## interface between La0.7Y0.3O1.09N0.27 and GaN
ML-r2SCAN with hybrid band edges results
remark: a learned potential made the glass; this method failed a lab check
conduction band offset (CBO, La0.7Y0.3O1.09N0.27 minus GaN): 0.86 eV

## interface between Zr0.8Al0.2O0.76N0.76 and 4H-SiC
ML-r2SCAN with hybrid band edges results
remark: a learned potential made the glass; this method failed a lab check
conduction band offset (CBO, Zr0.8Al0.2O0.76N0.76 minus 4H-SiC): -0.40 eV

## interface between Ti0.8La0.2O1.9 and single-layer WS2
ML-r2SCAN with hybrid band edges results
remark: a learned potential made the glass; this method failed a lab check
conduction band offset (CBO, Ti0.8La0.2O1.9 minus WS2): 0.67 eV

## interface between Sc0.6Si0.4O1.46P0.16 and GaN
ML-r2SCAN with hybrid band edges results
remark: a learned potential made the glass; this method failed a lab check
conduction band offset (CBO, Sc0.6Si0.4O1.46P0.16 minus GaN): 2.86 eV

## interface between SrO and Ga2AsSb
ML-r2SCAN with hybrid band edges results
remark: a learned potential made the glass; this method failed a lab check
conduction band offset (CBO, SrO minus Ga2AsSb): 1.49 eV

## interface between Tb0.8Zn0.2O1.4 and GaN
ML-r2SCAN with hybrid band edges results
remark: a learned potential made the glass; this method failed a lab check; 4f levels left out
conduction band offset (CBO, Tb0.8Zn0.2O1.4 minus GaN): 0.94 eV

## interface between Si0.6Ho0.4O1.8 and 4H-SiC
ML-r2SCAN with hybrid band edges results
remark: a learned potential made the glass; this method failed a lab check; 4f levels left out
conduction band offset (CBO, Si0.6Ho0.4O1.8 minus 4H-SiC): 1.83 eV

## amorphous Ta0.6P0.4O2.5 on monolayer WSe2
ML-r2SCAN with hybrid band edges results
remark: a learned potential made the glass; this method failed a lab check
conduction band offset (CBO, Ta0.6P0.4O2.5 minus WSe2): 0.15 eV

## interface between Mg2Ta2O7 and single-layer MoS2
ML-r2SCAN with hybrid band edges results
remark: a learned potential made the glass; this method failed a lab check
conduction band offset (CBO, Mg2Ta2O7 minus MoS2): 2.20 eV

## interface between HoPO4 and 4H-SiC
ML-r2SCAN with hybrid band edges results
remark: a learned potential made the glass; this method failed a lab check; 4f levels left out
conduction band offset (CBO, HoPO4 minus 4H-SiC): 2.69 eV

## amorphous Zr0.8Ba0.2O1.8 on InGaAs2
ML-r2SCAN with hybrid band edges results
remark: a learned potential made the glass; this method failed a lab check
conduction band offset (CBO, Zr0.8Ba0.2O1.8 minus InGaAs2): 2.57 eV

## interface between Hf0.8B0.2O1.63N0.18 and single-layer MoS2
ML-r2SCAN with hybrid band edges results
remark: a learned potential made the glass; this method failed a lab check
conduction band offset (CBO, Hf0.8B0.2O1.63N0.18 minus MoS2): 2.23 eV

## interface between Lu0.7Al0.3O1.5 and 4H-SiC
ML-r2SCAN with hybrid band edges results
remark: a learned potential made the glass; this method failed a lab check
conduction band offset (CBO, Lu0.7Al0.3O1.5 minus 4H-SiC): 0.45 eV

## interface between N2Sr2O5 and 4H-SiC
ML-r2SCAN with hybrid band edges results
remark: a learned potential made the glass; this method failed a lab check
conduction band offset (CBO, N2Sr2O5 minus 4H-SiC): 0.17 eV

## interface between La0.8Nb0.2O1.7 and single-layer WS2
ML-r2SCAN with hybrid band edges results
remark: a learned potential made the glass; this method failed a lab check
conduction band offset (CBO, La0.8Nb0.2O1.7 minus WS2): 3.09 eV

## amorphous Hf0.6La0.4O1.8 on InSb
ML-r2SCAN with hybrid band edges results
remark: a learned potential made the glass; this method failed a lab check
conduction band offset (CBO, Hf0.6La0.4O1.8 minus InSb): 3.30 eV

## interface between Ba0.6Ti0.4O1.4 and GaN
ML-r2SCAN with hybrid band edges results
remark: a learned potential made the glass; this method failed a lab check
conduction band offset (CBO, Ba0.6Ti0.4O1.4 minus GaN): 1.81 eV

## interface between Ca2Ga2O5 and Ge
ML-r2SCAN with hybrid band edges results
remark: a learned potential made the glass; this method failed a lab check
conduction band offset (CBO, Ca2Ga2O5 minus Ge): 1.55 eV

## amorphous BScO3 on Si
ML-r2SCAN with hybrid band edges results
remark: a learned potential made the glass; this method failed a lab check
conduction band offset (CBO, BScO3 minus Si): 2.11 eV

## interface between Si0.9Ga0.1O1.67N0.19 and GaN
ML-r2SCAN with hybrid band edges results
remark: a learned potential made the glass; this method failed a lab check
conduction band offset (CBO, Si0.9Ga0.1O1.67N0.19 minus GaN): 3.42 eV

## amorphous Al0.6La0.4O1.5 on SiGe
ML-r2SCAN with hybrid band edges results
remark: a learned potential made the glass; this method failed a lab check
conduction band offset (CBO, Al0.6La0.4O1.5 minus SiGe): 2.38 eV

## interface between Tm0.9N0.1O1.95 and 4H-SiC
ML-r2SCAN with hybrid band edges results
remark: a learned potential made the glass; this method failed a lab check; 4f levels left out
conduction band offset (CBO, Tm0.9N0.1O1.95 minus 4H-SiC): 0.37 eV

## interface between Nb0.7Sr0.3O2.05 and 4H-SiC
ML-r2SCAN with hybrid band edges results
remark: a learned potential made the glass; this method failed a lab check
conduction band offset (CBO, Nb0.7Sr0.3O2.05 minus 4H-SiC): -0.23 eV

## amorphous Ca0.7Hf0.3O1.3 on InGaAs2
ML-r2SCAN with hybrid band edges results
remark: a learned potential made the glass; this method failed a lab check
conduction band offset (CBO, Ca0.7Hf0.3O1.3 minus InGaAs2): 2.61 eV

## amorphous Hf0.5Sn0.5O1.22N0.52 on GaN
ML-r2SCAN with hybrid band edges results
remark: a learned potential made the glass; this method failed a lab check
conduction band offset (CBO, Hf0.5Sn0.5O1.22N0.52 minus GaN): -0.16 eV

## interface between P2O5 and single-layer MoSe2
ML-r2SCAN with hybrid band edges results
remark: a learned potential made the glass; this method failed a lab check
conduction band offset (CBO, P2O5 minus MoSe2): 2.09 eV

## interface between Al0.9La0.1O1.5 and single-layer MoS2
ML-r2SCAN with hybrid band edges results
remark: a learned potential made the glass; this method failed a lab check
conduction band offset (CBO, Al0.9La0.1O1.5 minus MoS2): 2.60 eV

## interface between Ga0.7Ba0.3O1.35 and GaN
ML-r2SCAN with hybrid band edges results
remark: a learned potential made the glass; this method failed a lab check
conduction band offset (CBO, Ga0.7Ba0.3O1.35 minus GaN): 0.94 eV

## interface between Y0.6Hf0.4O1.7 and 4H-SiC
ML-r2SCAN with hybrid band edges results
remark: a learned potential made the glass; this method failed a lab check
conduction band offset (CBO, Y0.6Hf0.4O1.7 minus 4H-SiC): 0.36 eV

## interface between Sc0.6B0.4O0.91N0.39 and 4H-SiC
ML-r2SCAN with hybrid band edges results
remark: a learned potential made the glass; this method failed a lab check
conduction band offset (CBO, Sc0.6B0.4O0.91N0.39 minus 4H-SiC): 0.88 eV

## interface between CaHfO3 and 4H-SiC
ML-r2SCAN with hybrid band edges results
remark: a learned potential made the glass; this method failed a lab check
conduction band offset (CBO, CaHfO3 minus 4H-SiC): 0.29 eV

## interface between Al0.7Ga0.3O0.6N0.6 and GaN
ML-r2SCAN with hybrid band edges results
remark: a learned potential made the glass; this method failed a lab check
conduction band offset (CBO, Al0.7Ga0.3O0.6N0.6 minus GaN): 1.11 eV